At the ML-DFT-r2SCAN level, layered perovskite BaLa2In2O7 shows an energy of formation of -2.8 eV/atom. At the ML-r2SCAN+rVV10 level, Ba2Be2P3 [P21, #4] shows an energy of formation of -0.9 eV/atom.